Estimates from a network trained on simulations for materials that may not exist (not calculations).

| Formula | Symmetry | Functional | Splitting of the top two valence bands [eV] |
|---|---|---|---|
| F5 Pd1 Rb3 | P4/mbm | ML-r2SCAN | 0.001 |
| Na3 Sc2 Te6 Y1 | C2/m | ML-r2SCAN+rVV10 | 0.000 |
| Cl2 Fr1 Tl1 | R3̄m | ML-r2SCAN+rVV10 | 0.845 |
| Cs2Rb2Mg3SnCl12 | P21 | ML-r2SCAN+rVV10 | 0.977 |
| K2MgSiS4 | C2 | ML-r2SCAN+rVV10 | 0.153 |
| Mg4 O19 Ta6 | I23 | ML-r2SCAN+rVV10 | 0.004 |
| Ag1 Cs1 K1 Na1 S2 | P1̄ | ML-r2SCAN+rVV10 | 0.023 |
| Ba2 N1 O3 Pa1 | Immm | ML-r2SCAN | 0.950 |